Surrogate-model predictions

crystal	functional	remark	work of separation [J m-2]
cubic YP(100)/tetragonal Hf$_2$Si(001)	estimated r²SCAN+rVV10	-	2.61
P63/mcm Zr5Ge3(10-10) on P63/mmc Zn(0001)	estimated r²SCAN+rVV10	-	2.84
fcc Rh(100)/fcc Th(100)	estimated r²SCAN+rVV10	-	4.98
Aem2 Ta3S2(010) on P-4m2 Ga2AsP(112) [zincblende (110)]	estimated r²SCAN+rVV10	this method failed a lab check: work of separation	0.29
trigonal Ta$_2$C(0001)/C15 ZrW$_2$(111)	estimated r²SCAN+rVV10	-	6.67
C15 MgCu$_2$(111)/wurtz-stannite AgCd$_2$GaS$_4$(010)	estimated r²SCAN+rVV10	this method failed a lab check: work of separation	1.32
tetragonal MoSi$_2$(001)/post-perovskite CaPtO$_3$(001)	estimated r²SCAN+rVV10	this method failed a lab check: work of separation	1.9
Cmc21 WP2(010) on P-31c Ti6O(10-10)	estimated r²SCAN+rVV10	-	5.09
cubic YIr$_2$(100)/α-Pt$_2$Si(112)	estimated r²SCAN+rVV10	-	3.9
cubic RuAl(100)/TiSi$_2$(111) [Fddd]	estimated r²SCAN+rVV10	-	5.59
cubic TaIr$_3$(111)/hexagonal AgCoO$_2$(0001)	estimated r²SCAN+rVV10	this method failed a lab check: work of separation	2.87
cubic LaNi$_2$(110)/cubic LaZn(110)	estimated r²SCAN+rVV10	-	2.3
P-4m2 AlGaAs2(100) [zincblende (110)] on Fm-3m Ba2MgWO6(111)	estimated r²SCAN+rVV10	-	1.08
Pm-3m TiTc(100) on Pm-3m PrCd(100)	estimated r²SCAN+rVV10	-	3.69
Pm-3m MgAg(100) on Pm-3m TmIn3(100)	estimated r²SCAN+rVV10	-	2.08
hexagonal CuS(0001)/bcc W(100)	estimated r²SCAN+rVV10	-	4.48
cubic AlAs(110)/perovskite NdRhO$_3$(001)	estimated r²SCAN+rVV10	-	2.45
cubic Ca(111)/tetragonal MgSiAs$_2$(110)	estimated r²SCAN+rVV10	this method failed a lab check: work of separation	1.76
cubic BAs(100)/tetragonal KAlF$_4$(001)	estimated r²SCAN+rVV10	-	0.15
α-Ti$_3$AlC$_2$(0001)/fcc Cu(110)	estimated r²SCAN+rVV10	-	4.03
Pnma GeSe(100) on R-3m YOF(0001)	estimated r²SCAN+rVV10	-	0.33
cubic GaAs(111)A/tetragonal BaS$_3$(100)	estimated r²SCAN+rVV10	-	0.99
hexagonal Ti(10-11)/ilmenite-type CaSnO$_3$(01-12)	estimated r²SCAN+rVV10	this method failed a lab check: work of separation	3.31
Fd-3m SrPd2(111) on P63/mmc Cr2AlC(0001)	estimated r²SCAN+rVV10	-	2.8